{"formula": "Ba3Ti on amorphous Al2O3", "xc": "ML-r²SCAN", "remark": "a learned potential made the glass; this method failed a lab check", "metal gate effective work function [eV]": 3.3}
{"formula": "largely disordered RuZr on a-HfSiO₄, with 7 interfacial O atoms per nm²", "xc": "ML-r²SCAN", "remark": "a learned potential made the glass; this method failed a lab check", "metal gate effective work function [eV]": 4.2}
{"formula": "crystalline Ag₃Ti on a-HfO₂, with 2 interfacial O atoms per nm²", "xc": "ML-r²SCAN", "remark": "a learned potential made the glass; this method failed a lab check", "metal gate effective work function [eV]": 4.2}
{"formula": "AuSi on a-HfO₂", "xc": "ML-r²SCAN", "remark": "a learned potential made the glass; this method failed a lab check", "metal gate effective work function [eV]": 4.0}
{"formula": "BaW on a-HfO₂", "xc": "ML-r²SCAN", "remark": "a learned potential made the glass; this method failed a lab check", "metal gate effective work function [eV]": 3.3}
{"formula": "largely disordered Al₃Pt on a-ZrO₂, with 7 interfacial O atoms per nm²", "xc": "ML-r²SCAN", "remark": "a learned potential made the glass; this method failed a lab check", "metal gate effective work function [eV]": 3.5}
{"formula": "crystalline Cu₃Ta on a-ZrO₂", "xc": "ML-r²SCAN", "remark": "a learned potential made the glass; this method failed a lab check", "metal gate effective work function [eV]": 3.8}
{"formula": "Bi3Lu on amorphous ZrO2", "xc": "ML-r²SCAN", "remark": "a learned potential made the glass; this method failed a lab check", "metal gate effective work function [eV]": 3.8}